# Approximate values from a learned model for possibly hypothetical materials (not first-principles results)

Task: estimate the ML-DFT (r2SCAN) result for neutral V_O in Ruddlesden-Popper SrHo2Al2O7 (O-rich conditions).
Answer: formation energy 6.81 eV

Q: What does ML-r²SCAN with HSE06's shift give for a-In–Ge–Se–S (18 at.% In, 4 at.% Ge, 22 at.% Se and 56 at.% S) (remark: a learned potential made the glass; this method failed a lab check)?
A: The predicted optical band gap (Tauc) is 1.77 eV.

Q: What does ML-r²SCAN+U+rVV10 give for Tl2V2CdInCl11 (space group P2/c)?
A: The effective mass of electrons is 9.4 m_e.

Q: What does ML-DFT (r2SCAN) give for intermetallic Mg2CoGa (space group P6_3/mmc)?
A: The room-temperature resistivity is 39.9 micro-ohm cm.

Task: estimate the ML-r²SCAN+rVV10 with HSE06 band edges result for R3c ZnSnO3(11-20) on I-42d MgSiAs2(100).
Answer: valence band discontinuity ΔEv (positive if higher in ZnSnO3) -2.70 eV

Q: What does an ML model of a dielectric-dependent hybrid+SOC give for strontium stannate/BaxPb1−xSnO3 (x = 0.5), coherently strained to (001)-oriented KNbO3 (remark: this method failed a lab check)?
A: The conduction band discontinuity ΔEc (positive if higher in Ba0.5Pb0.5SnO3) is -0.52 eV.

Q: What does ML-DFT (r2SCAN) give for Si2CS2 (space group I-4m2) (remark: without LO-TO splitting)?
A: The highest Γ-point phonon frequency is 822 cm^-1.

Task: estimate the ML model of a learned potential result for a-Si-Sr-Sc-O-N (cation ratio Si:Sr:Sc = 41:30:29, N/(N+O) = 0.22).
Answer: density 3.59 g cm⁻³

Q: What does ML-r²SCAN with HSE06's shift give for a-Ga–As–Sb–Te (20 at.% Ga, 8 at.% As, 5 at.% Sb and 67 at.% Te) (remark: a learned potential made the glass; this method failed a lab check)?
A: The predicted optical band gap (Tauc) is 0.70 eV.

Task: estimate the ML-DFT (r2SCAN) result for GeSeTe (space group I2_12_12_1).
Answer: ε_elec from r2SCAN 8.5

Q: What does ML-r²SCAN+rVV10 give for Rb2CaInSi2 (rubidium calcium indium silicide) (space group Pmc2_1)?
A: The formation energy from the elements is -0.20 eV atom⁻¹.

Task: estimate the ML-r²SCAN+rVV10 result for ML titanium trisulfide contacted by Ta2Se.
Answer: unrelaxed work of adhesion 0.44 J m-2

Task: estimate the ML model of a learned potential result for amorphous Al46Si32La22 oxide.
Answer: density 3.57 g cm⁻³

Q: What does ML-RPBE give for a (10-12) slab of NaBaLaBr6 (sodium barium lanthanum bromide) (space group P-31c)?
A: The E_ads(H) from RPBE is 1.40 eV.

Q: What does ML-DFT (r2SCAN) give for intermetallic YSc3Zr2 (space group Cmcm)?
A: The modulus of rigidity is 34.0 GPa.

Task: estimate the ML-r²SCAN+rVV10 result for LiSbTe2 (space group C2/c).
Answer: effective mass of electrons 0.202 m_e

Q: What does ML-DFT (r2SCAN) give for the largely disordered cadmium–amorphous alumina interface (remark: a learned potential made the glass; this method failed a lab check)?
A: The Φm,eff is 3.95 eV.

Task: estimate the ML-DFT (r2SCAN) result for GaNi4Bi3PSe3 (space group Cm).
Answer: bulk elastic modulus 68 GPa

Q: What does ML-DFT (r2SCAN) give for the (201) surface of Ta2MoB2 (space group P4/mbm)?
A: The DFT-r2SCAN H2O adsorption energy is -1.06 eV.

Q: What does ML-r²SCAN+rVV10 with HSE06 band edges give for CoGa3(001) deposited on cobalt(II) oxide (100) (remark: this method failed a lab check)?
A: The barrier height ΦBn is 2.01 eV.

Q: What does ML-r²SCAN+rVV10 give for LiScVBiSe6 (space group P-1)?
A: The formation energy from the elements is -1.01 eV atom⁻¹.

Task: estimate the ML-DFT (r2SCAN) result for intermetallic MgZr2Ni (space group P-1).
Answer: modulus of rigidity 32.5 GPa

Q: What does ML-DFT (r2SCAN) give for a dilute Ir impurity in face-centered cubic Ag?
A: The heat of solution with respect to the pure elemental solute is 1.64 eV.

Task: estimate the ML-r²SCAN+U+rVV10 result for Tl3Ti2Cl9 (thallium titanium chloride) (space group Cmc2_1).
Answer: mh* 8.1 m_e